# ML estimates for real and hypothetical materials (not calculations)

Task: estimate the ML-HSE06 + spin-orbit coupling result for the ZnTe/Al0.75Ga0.25As0.0625Sb0.9375 heterojunction, (110) orientation, at the in-plane lattice constant of InP (remark: this method failed a lab check).
Answer: VBO (first layer relative to the second layer) -0.5 eV